Surrogate-model predictions for materials that may not exist (not simulated directly):

formula	space group	method	birefringence at 589 nm
LaBiO2S	Pnnm	ML-r2SCAN shifted to the HSE06 gap + SOC	0.179
AgPdS2O7	C2	ML-r2SCAN shifted to the HSE06 gap	0.78
ordered Ba0.2Ca0.8Te	C2/m	ML-r2SCAN+rVV10 shifted to the HSE06 gap	0.0070
Li4Y4Fe3O11	P-3	ML-r2SCAN+U shifted to the HSE06 gap	0.060
TlV(PO4)2	C2/m	ML-r2SCAN+U shifted to the HSE06 gap	0.132
Tb7TlGa8Ge7Cl18	C2/m	ML-r2SCAN+rVV10 shifted to the HSE06 gap	0.82
RbCaBiBr3Cl3	I4/m	ML-r2SCAN+rVV10 shifted to the HSE06 gap	0.059
Nd3N2SeBr	R3c	ML-r2SCAN+rVV10 shifted to the HSE06 gap	0.059